Surrogate-model predictions

ML-HSE06 run on monoclinic ZrO2 (P21/c), Nb on Zr's site next to interstitial Cl finished: pair binding energy (Nb_{Zr}¹⁻ + Cl_{i}¹⁻ ⇌ (Nb_{Zr}–Cl_{i})²⁻, positive means attraction) = 0.23 eV
estimated r²SCAN run on SiC (F-43m), Zn migration by the interstitial mechanism, 3C, charge 0 finished: migration barrier = 1.49 eV
surrogate HSE06 run on monoclinic hafnium dioxide (No. 14), substitutional Ag impurity at the Hf site neighboring a substitutional C impurity at the O site (AgHf–CO) finished: pair binding energy (Fermi level at the host's own trapped hole's level, positive means attraction) = 1.85 eV
ML-predicted HSE06 run on molybdenite (molybdenum(IV) sulfide) (No. 194), substitutional Ca impurity at the Mo site neighboring a substitutional N impurity at the S site (CaMo–NS) finished: pair binding energy (Ca_{Mo}¹⁻ + N_{S}⁰ ⇌ (Ca_{Mo}–N_{S})¹⁻, positive means attraction) = 0.86 eV
surrogate HSE06 run on beta-trisilicon tetranitride, substitutional Br impurity at the N site neighboring an interstitial Na atom (Br_{N}–Na_{i}) finished: pair binding energy (Fermi level at the conduction band minimum, positive means attraction) = 0.27 eV
ML-estimated r²SCAN run on In2O3 (Ia-3), Cl migration by the vacancy mechanism, bixbyite, on O's site, paired with a vacancy of O, charge +1 finished: migration barrier = 2.62 eV
ML-estimated HSE06 run on rutile germanium oxide, diffusion of interstitial H, singly negative finished: migration barrier = 0.73 eV
surrogate HSE06 run on α-aluminium oxide (No. 167), substitutional As impurity at the O site neighboring a substitutional N impurity at the O site (AsO–NO) (remark: shallow levels aren't counted) finished: double donor level (1+/2+) above E_v = 2.33 eV
ML-estimated HSE06 run on zincblende zinc(II) sulfide, substitutional C impurity at the S site neighboring a substitutional Na impurity at the Zn site (CS–NaZn) (remark: shallow levels aren't counted) finished: transition level (1-/1+) below E_c = 2.47 eV
ML-estimated r²SCAN run on fluorite-type calcium difluoride, diffusion of interstitial Si, net charge +4 finished: migration barrier = 2.4 eV
surrogate HSE06 run on α-gallium(III) nitride, interstitial Cu atom neighboring an interstitial K atom (Cu_{i}–K_{i}) (remark: shallow levels aren't counted) finished: transition level (0/2+) below E_c = 0.59 eV
surrogate HSE06 run on diamond cubic Si (Fd-3m), Ge on Si's site next to Pd on Si's site finished: pair binding energy (neutral pair from neutral constituents, positive means attraction) = 0.1 eV
estimated HSE06 run on HfZrO4 (Pc), Ta on Zr's site next to interstitial O, an ordered alloy finished: pair binding energy (neutral pair from neutral constituents, positive means attraction) = 2.06 eV
estimated HSE06 run on wurtzite aluminium nitride, substitutional B impurity at the Al site neighboring a substitutional Fe impurity at the Al site (BAl–FeAl) finished: pair binding energy (neutral pair from neutral constituents, positive means attraction) = 0.15 eV
surrogate HSE06 run on InGaZnO4 (P2/m), Nb on Zn's site next to Sb on Ga's site, an ordered alloy (remark: shallow levels aren't counted) finished: triple donor level (2+/3+) above E_v = 2.82 eV
ML-HSE06 run on bixbyite yttrium(III) oxide, diffusion of interstitial Mn, net charge +4 finished: migration barrier = 1.58 eV
estimated r²SCAN run on α-quartz silicon dioxide, diffusion of interstitial Se, net charge 0 finished: migration barrier = 0.62 eV
estimated HSE06 run on hexagonal boron nitride, substitutional Ga impurity at the N site neighboring an interstitial Cu atom (Ga_{N}–Cu_{i}) finished: pair binding energy (neutral pair from neutral constituents, positive means attraction) = 3.56 eV
surrogate HSE06 run on zincblende Si0.5Ge0.5, substitutional C impurity at the Si site neighboring a substitutional In impurity at the Si site (CSi–InSi), an ordered alloy finished: pair binding energy (C_{Si}⁰ + In_{Si}¹⁻ ⇌ (C_{Si}–In_{Si})¹⁻, positive means attraction) = 0.22 eV
ML-predicted HSE06 run on A-type lanthanum(III) oxide, substitutional Te impurity at the O site neighboring a native O interstitial (Te_{O}–O_{i}) finished: pair binding energy (Te_{O}⁰ + O_{i}⁰ ⇌ (Te_{O}–O_{i})⁰, positive means attraction) = 1.27 eV
surrogate HSE06 run on C (Fd-3m), Cl on C's site next to interstitial Na finished: pair binding energy (neutral pair from neutral constituents, positive means attraction) = 3.64 eV
ML-HSE06 run on ceria (cerium(IV) oxide), substitutional Li impurity at the Ce site neighboring an O vacancy (LiCe–VO) (remark: shallow levels aren't counted) finished: double donor level (1+/2+) above E_v = 0.84 eV
estimated r²SCAN run on β-gallia, Ga-vacancy-assisted migration of Ga-site Li, net charge -5 finished: migration barrier = 1.57 eV
ML-estimated HSE06 run on B4 zinc(II) oxide, substitutional Mo impurity at the Zn site neighboring a substitutional Na impurity at the Zn site (MoZn–NaZn) finished: pair binding energy (Mo_{Zn}²⁺ + Na_{Zn}¹⁻ ⇌ (Mo_{Zn}–Na_{Zn})¹⁺, positive means attraction) = 0.99 eV